Estimates, from a fitted model

compound | ML-estimated melting point T_m [K]
GaTl2Se3I 780
Y26Ru8In9 1300
CrGeB 1500
LaRb2Br5 910
LuGe2 1400
EuBi 1500
CI3 360
Sm2Si5Pd3 1700